Surrogate-model predictions for real and hypothetical materials (not first-principles results)

ML-r²SCAN+rVV10 predicts that BiOCl monolayer supported on Mo(111) has an unrelaxed W$_{sep}$ of 0.76 J m-2. ML-r²SCAN predicts that non-crystalline 50.4In$_{2}$O$_{3}$–49.6HfO$_{2}$ (mol%) (remark: a learned potential made the glass) has an ε$_{s}$ of 17.5. ML-r²SCAN+U and HSE06 predicts that Sr$_{3}$LaCr$_{2}$Mo$_{2}$O$_{12}$ (space group Pm) has a total (electronic + ionic) dielectric constant of 23.6. ML-r²SCAN+rVV10 gives non-crystalline As$_{19}$In$_{36}$Te$_{31}$Se$_{14}$ (remark: a learned potential made the glass) an energy of formation ΔE$_{f}$ of -0.25 eV per atom. ML-HSE06 gives Sb on Te's site in Cd2GeTe4 (space group I-4) (remark: further charges may be stable) an acceptor ionization energy (−1/0) of 0.51 eV. ML-r²SCAN+rVV10 with HSE06 band edges gives Ag(001) on a SrO-ended cubic perovskite-structured SrTiO$_{3}$(001) substrate an n-type SBH of 1.35 eV. ML-r²SCAN gives non-crystalline Ti$_{62}$H$_{38}$ (1.704 g/cc) (remark: a learned potential made the glass) an ε$_{s}$ of 14.3. ML-HSE06 on a learned potential's paths gives americium diffusion via vacancies in AmInO$_{3}$ (space group P6$_{3}$cm) (ion charge: 3, path: the easiest) a migration energy barrier of 2.55 eV. ML-r²SCAN gives LaCuZnP$_{2}$ (space group P3m1) a total (electronic + ionic) dielectric constant of 26.3. ML-r²SCAN gives AlHO (space group Cmmm) an optical dielectric constant of 3.15. ML-r²SCAN predicts that the (0001) surface of NbCrO3 (space group R3c) has a surface formation energy of 1.30 J m-2. ML-HSE06 + SOC predicts that the interface of In$_{0.1875}$Al$_{0.8125}$As$_{0.5625}$P$_{0.4375}$ with In$_{0.1875}$Al$_{0.8125}$P, strained to GaAs (001) (remark: this method failed a lab check) has a VBO (In$_{0.1875}$Al$_{0.8125}$As$_{0.5625}$P$_{0.4375}$ − In$_{0.1875}$Al$_{0.8125}$P) of 0.23 eV.